formula, space group, system, method, antisite pair formation energy (nearby sites) [eV]
HfCo, Cmcm, "cobalt–hafnium anti-site defect pair, charge: 0", ML-DFT (r2SCAN), 3.5
ScNi2Mg, Fm-3m, "nickel–scandium anti-site defect pair, charge: 0", ML-DFT (r2SCAN), 2.0
InGa4Sb5, Imm2, "gallium–indium anti-site defect pair, charge: 0", ML-r²SCAN+rVV10, -0.1
CuTe, P63/mmc, "Cu and Te on each other's sites, charge: 0", ML-DFT (r2SCAN), 2.6
Ta2VPd8, C2/m, "Ta and Pd on each other's sites, charge: 0", ML-DFT (r2SCAN), 0.9
SrAu2Zn6, P4/mmm, "zinc–gold anti-site defect pair, charge: 0", ML-DFT (r2SCAN), 0.1
ZnCu2Te4, Cmcm, "tellurium–zinc anti-site defect pair, charge: 0", ML-r²SCAN+rVV10, 1.5
Ag2AlF5, Cmcm, "Ag and Al on each other's sites, charge: 0", ML-DFT (r2SCAN), 2.1
ScC6N9, Cmcm, "carbon–nitrogen anti-site defect pair, charge: 0", ML-DFT (r2SCAN), 1.9
LaNi2Si, P63/mmc, "lanthanum–nickel anti-site defect pair, charge: 0", ML-DFT (r2SCAN), 4.6
Fe2CuGe, F-43m, "copper–germanium anti-site defect pair, charge: 0", ML-DFT (r2SCAN), 0.3
TiWO4, I41/amd, "titanium–tungsten anti-site defect pair, charge: 0", ML-DFT (r2SCAN), 0.3
Tl4SbP3, Amm2, "Sb and Tl on each other's sites, charge: 0", ML-r²SCAN+rVV10, 0.5
ZnIn3S4, R-3m, "indium–zinc anti-site defect pair, charge: 0", ML-DFT (r2SCAN), 0.4
Au6Zn5, Immm, "gold–zinc anti-site defect pair, charge: 0", ML-DFT (r2SCAN), 0.1
Ra3ZnNb2O9, P-3m1, "niobium–zinc anti-site defect pair, charge: 0", ML-DFT (r2SCAN), 1.2
LaIr4B4, P42/n, "boron–iridium anti-site defect pair, charge: 0", ML-DFT (r2SCAN), 3.5
Si3TiO8, I-42m, "titanium–silicon anti-site defect pair, charge: 0", ML-DFT (r2SCAN), 0.3
YRhGa3, Pm-3m, "rhodium–yttrium anti-site defect pair, charge: 0", ML-DFT (r2SCAN), 2.9
ZnAl4Sb4S, R3m, "aluminum–zinc anti-site defect pair, charge: 0", ML-DFT (r2SCAN), 0.5
MnCu12Ag3, P4/mmm, "Ag and Cu on each other's sites, charge: 0", ML-DFT (r2SCAN), -0.2
RbYSe2, P63/mmc, "yttrium–rubidium anti-site defect pair, charge: 0", ML-DFT (r2SCAN), 3.2
BeB4O6(OH)2, P21, "oxygen–hydrogen anti-site defect pair, charge: 0", ML-DFT (r2SCAN), 3.4
Zr2Si (dizirconium silicide), I4/mcm, "silicon–zirconium anti-site defect pair, charge: 0", ML-DFT (r2SCAN), 4.7
Ta3Ag, I-4, "silver–tantalum anti-site defect pair, charge: 0", ML-DFT (r2SCAN), 0.8
ZnTa2O6 (zinc tantalate), Pbcn, "tantalum–zinc anti-site defect pair, charge: 0", ML-DFT (r2SCAN), 1.0
Mg3TeO6 (magnesium orthotellurate), Ia-3, "tellurium–magnesium anti-site defect pair, charge: 0", ML-DFT (r2SCAN), 3.9
Cu4ZrSe4, P-43m, "copper–selenium anti-site defect pair, charge: 0", ML-DFT (r2SCAN), 4.1
RaSrMg4P4, P-3m1, "strontium–magnesium anti-site defect pair, charge: 0", ML-r²SCAN+rVV10, 2.1
Zn2TiSi, Fm-3m, "Si and Ti on each other's sites, charge: 0", ML-DFT (r2SCAN), 1.6
CoNi3Sb12C16, Fmm2, "nickel–antimony anti-site defect pair, charge: 0", ML-DFT (r2SCAN), 3.1
Sc3LiAu2, P4/mmm, "Li and Au on each other's sites, charge: 0", ML-DFT (r2SCAN), 0.1